These notes report only estimates from a machine-learned model of what the named methods would give, not calculations or measurements. Some random noise has been added.

The relaxed work of adhesion for the W(110)/Co-terminated CoSi(111) stack with 14.1 atoms of Cl per square nanometre between the layers (remark: this method has passed no lab check, and failed one on pairs that react), according to ML-predicted r2SCAN+rVV10, is about 1.43 J m⁻².
For the La(111)/W-terminated WC(0001) interface after the addition of Zr at an areal density of 11.4 nm^-2 (remark: not checked against measurements), ML-predicted r²SCAN gives the work of separation (relaxed separated slabs minus the joined interface, per unit area, with the impurity on its preferred side) as 2.2 J m⁻².
Estimated relaxed separation work (lower of the values for leaving the impurity on the film or on the substrate) for Pd(111) on Al-terminated LiAlO₂(101) with N at a dose of 1.3e15 cm^-2 trapped beneath the film (remark: this method failed a lab check: a work of adhesion's change between two substrates) (ML-predicted r2SCAN+rVV10): 0.4 J m⁻².
Based on ML-predicted r2SCAN+rVV10, the film-substrate work of separation (including relaxation, with the impurity remaining on the surface where it is more stable) for Pt(001) bonded to PtCoO₂(01-12) with C impurities at 5.8e14 cm⁻² in between (remark: this method has passed no lab check, and failed one on pairs that react) is estimated at 2.1 J m⁻².
Method: ML-predicted r2SCAN+rVV10; property: interfacial work of separation (both surfaces relaxed, impurity retained by the one that binds it more strongly); structure: the Cu(111)/SnO₂(101) stack with a sheet density of 4.9e14 H atoms per cm² between the layers (remark: this method failed a lab check: a work of adhesion's change between two substrates); value: 1.33 J m⁻².
Method: ML-predicted r²SCAN; property: interfacial work of separation (both surfaces relaxed, impurity retained by the one that binds it more strongly); structure: the Au(001)-on-ZnF₂(110) interface carrying an amount of H equivalent to 0.17 ML (remark: not checked against measurements); value: 0.28 J m⁻².
Estimated interfacial work of separation for the Ag(111)/baddeleyite-type HfO₂(001) junction incorporating Mg at 10.7 atoms per nm² (remark: not checked against measurements) (ML-predicted r²SCAN): 1.3 J m⁻².
For a system consisting of NiAl(110)/K-terminated KMgF₃(001) with O at 1/3 monolayer coverage between film and substrate (remark: not checked against measurements), the ML-predicted r²SCAN impurity-modified work of separation is 0.6 J m⁻².
Here the work of separation (relaxed separated slabs minus the joined interface, per unit area, with the impurity on its preferred side) for a layer of CuAu(101) on a substrate of WSi₂(101) with 1.1e15 atoms/cm² of F sandwiched between them (remark: not checked against measurements) is given by ML-predicted r²SCAN as 0.1 J m⁻².
In this work, the relaxed work of separation (cost per unit area of detaching the film, with the impurity on the more favourable face) for the Ir(001)/RuO₂(110) boundary decorated with 7.7 C atoms per square nanometre (remark: this method has passed no lab check, and failed one on pairs that react) at the ML-predicted r2SCAN+rVV10 level is about 2.1 J m⁻².
For Cu(001) in contact with Ti-terminated TiB₂(0001) across an interface containing H at 6.3 atoms per nm² (remark: not checked against measurements), ML-predicted r²SCAN gives the relaxed film-substrate work of separation as about 2.91 J m⁻².
In this work, the relaxed separation energy per unit area for Sn(100) on AlF₃(01-12) with F at a dose of 5.2e14 cm^-2 between them (remark: this method failed a lab check: a work of adhesion's change between two substrates) at the ML-predicted r2SCAN+rVV10 level is 1.04 J m⁻².
